These calculated values have been blurred a little, so none is exact

Task: estimate the approximate HSE06 result for the Sc_Al substitutional defect next to Hf on the Al sublattice in wurtzite AlN.
Answer: transition level above valence band (0/-1) 5.28 eV

Q: What does approximate HSE06 give for the Al_Si-C_N complex in β-Si3N4?
A: The transition level above valence band (-1/-2) is 3.09 eV.

Task: estimate the approximate HSE06 result for Mg at a Sc site next to Si in place of one Sc atom in bixbyite Sc2O3.
Answer: (+2/+1) level measured from the valence band maximum 0.34 eV

Q: What does approximate HSE06 give for the O_As-H_i complex in zinc-blende AlAs (space group F-43m)?
A: The +2/0 thermodynamic level (from VBM) is 0.52 eV.

Q: What does approximate HSE06 give for As at a site normally held by Si in the first coordination shell of the Ni interstitial in diamond cubic Si (remark: As_Si–Ni_i(0) is lower with its parts further apart)?
A: The transition level above valence band (+1/0) is 1.23 eV.

Task: estimate the approximate HSE06 result for Be substituting for Al in corundum (Al2O3).
Answer: ε(+1/0) − E_V 0.52 eV

Task: estimate the approximate HSE06 result for Ge on C's site next to Si on C's site in C (space group Fd-3m).
Answer: (+1/0) level measured from the valence band maximum 0.51 eV

Task: estimate the approximate HSE06 result for substitutional Si on the Zr site in the first coordination shell of substitutional Cl on the O site in monoclinic ZrO2 (remark: Cl_O–Si_Zr(+5) can rearrange into a lower defect; Cl_O–Si_Zr(+5) may not be converged; the host may rearrange around Cl_O–Si_Zr(+3); the host may rearrange around Cl_O–Si_Zr(+5)).
Answer: +5/+3 level, VBM-referenced 0.14 eV

Q: What does approximate HSE06 give for the Cu_i defect and Sn occupying one Hf site side by side in monoclinic HfO2 (remark: some electrons of Sn_Hf–Cu_i(-3) may be the host's own; the host may rearrange around Sn_Hf–Cu_i(-3))?
A: The ε(-1/-3) referenced to the valence band edge is 4.96 eV.

Q: What does approximate HSE06 give for a complex of C in place of one O atom and Ge at a Si site in alpha-quartz SiO2 (remark: C_O–Ge_Si can rearrange into a lower defect)?
A: The 0/-1 level, VBM-referenced is 5.47 eV.